# Neural-network predictions for real and hypothetical materials

ML-r2SCAN+rVV10 run on a-Sb39Ge15Se46 (remark: a learned potential made the glass) finished: energy of formation = -0.09 eV per atom